Estimated by a model fitted to DFT

With ML-predicted r²SCAN+rVV10, we obtain for R-3 NaBiO3(0001) on I41/amd SrCu2O2(100) an interface separation energy of 1.15 J m-2. Calculations on TbN(100)/TlCl(100) with ML-predicted r²SCAN+rVV10 yield an interface separation energy of 0.35 J m-2. With ML-predicted r²SCAN+rVV10, we obtain for Hf3Te2(001)/Ba2NF(10-14) (remark: this method failed a lab check: work of separation) an interface separation energy of 0.48 J m-2. Calculations on La2Zr2O7(110)/LaFeO3(100) with ML-predicted r²SCAN+rVV10 yield an interface separation energy of 1.02 J m-2. Calculations on ZrB2(0001)/ScPd3(111) with ML-predicted r²SCAN+rVV10 yield an interface separation energy of 4.49 J m-2. Calculations on Li3TaO4(001)/KN3(001) with ML-predicted r²SCAN+rVV10 yield an interface separation energy of 0.54 J m-2. Calculations on Ti2AlC(0001)/rhombohedral LaAlO3(0001) with ML-predicted r²SCAN+rVV10 (remark: this method failed a lab check: work of separation) yield an interface separation energy of 1.96 J m-2. Calculations on Pm-3n Mo3Si(100) on P42/nmc HfO2(001) with ML-predicted r²SCAN+rVV10 (remark: this method failed a lab check: work of separation) yield an interface separation energy of 1.81 J m-2. Calculations on In(110)/CdF2(111) with ML-predicted r²SCAN+rVV10 (remark: this method failed a lab check: work of separation) yield an interface separation energy of 0.49 J m-2. Calculations on Sr(10-10)/Nb5Se4(110) with ML-predicted r²SCAN+rVV10 yield an interface separation energy of 1.48 J m-2. Calculations on Ag2BaSnS4(100)/trigonal La2O3(0001) with ML-predicted r²SCAN+rVV10 yield an interface separation energy of 0.67 J m-2. With ML-predicted r²SCAN+rVV10, we obtain for Ru2B3(10-10)/Au(110) an interface separation energy of 3.1 J m-2.